Machine-learning estimates, not calculations

| crystal | case | theory | remark | distance of the +5/+4 level below the conduction band [eV] |
|---|---|---|---|---|
| α-Al2O3 | Cl substituting for O and a single Re atom replacing Al on neighbouring sites | ML-HSE06 | shallow levels aren't counted | 7.73 |